ML estimates for known or invented materials.

ML-r²SCAN+rVV10 with HSE06 band edges run on cubic magnesium sulfide (100) contacted by cubic thorium mononitride (100) (remark: this method failed a lab check) finished: n-type SBH = 0.51 eV
ML-r²SCAN+rVV10 with HSE06 band edges run on cubic cobalt(110) contacted by cubic iron rhodium (110) (remark: this method failed a lab check) finished: n-type SBH = 1.11 eV
ML-r²SCAN+rVV10 with HSE06 band edges run on cubic SrN2O6(111) contacted by orthorhombic ditungsten carbide (010) (remark: this method failed a lab check) finished: n-type SBH = 1.29 eV
ML-r²SCAN+rVV10 with HSE06 band edges run on tetragonal barium tungstate (101) contacted by hexagonal yttrium disilicide (10-11) (remark: this method failed a lab check) finished: n-type SBH = 1.65 eV
ML-r²SCAN+rVV10 with HSE06 band edges run on orthorhombic yttrium scandate (100) contacted by hexagonal Zr3Al3C5(0001) (remark: this method failed a lab check) finished: n-type SBH = 1.96 eV
ML-r²SCAN+rVV10 with HSE06 band edges run on cubic carbon(111) contacted by cubic Co2FeAl(100) (remark: this method failed a lab check) finished: n-type SBH = 4.28 eV
ML-r²SCAN+rVV10 with HSE06 band edges run on cubic cesium zirconium chloride (111) contacted by tetragonal VNi3(001) (remark: this method failed a lab check) finished: n-type SBH = 0.57 eV
ML-r²SCAN+rVV10 with HSE06 band edges run on Cmcm TiSi2(001) on Fd-3m La2Zr2O7(110) (remark: this method failed a lab check) finished: n-type SBH = 1.69 eV
ML-r²SCAN+rVV10 with HSE06 band edges run on cubic zinc gallate (100) contacted by orthorhombic YGe(001) (remark: this method failed a lab check) finished: n-type SBH = 0.44 eV
ML-r²SCAN+rVV10 with HSE06 band edges run on tetragonal silver aluminum sulfide (101) contacted by tetragonal NbPd3(001) (remark: this method failed a lab check) finished: n-type SBH = 1.29 eV
ML-r²SCAN+rVV10 with HSE06 band edges run on orthorhombic silicon disulfide (100) contacted by monoclinic tantalum diantimonide (10-1) (remark: this method failed a lab check) finished: n-type SBH = 1.70 eV
ML-r²SCAN+rVV10 with HSE06 band edges run on rhombohedral antimony telluride (0001) contacted by rhombohedral PdCoO2(0001) (remark: this method failed a lab check) finished: n-type SBH = -0.21 eV
ML-r²SCAN+rVV10 with HSE06 band edges run on tetragonal copper aluminum ditelluride (001) contacted by cubic silver(100) (remark: this method failed a lab check) finished: n-type SBH = 1.56 eV
ML-r²SCAN+rVV10 with HSE06 band edges run on orthorhombic BaAu2P4(011) contacted by orthorhombic zirconium monosilicide (010) (remark: this method failed a lab check) finished: n-type SBH = 0.41 eV
ML-r²SCAN+rVV10 with HSE06 band edges run on trigonal barium magnesium niobate (11-20) contacted by cubic Co2MnGa(100), coincidence cell 3 (remark: this method failed a lab check) finished: n-type SBH = 0.45 eV
ML-r²SCAN+rVV10 with HSE06 band edges run on indium monoselenide (0001) (P-6m2) contacted by cubic TiW(111) [bcc (111)] (remark: this method failed a lab check) finished: n-type SBH = 0.73 eV